Crystal	Space group	Method	Effective mass of holes [m_0]
Ba₂Nb₁₀O₃₀Sr₃	#1	ML-r2SCAN meta-GGA	4